I41/amd Sn(101) on I-4 InPS4(100) | ML-r²SCAN+rVV10 (remark: this method failed a lab check) | separation work 0.5 J/m^2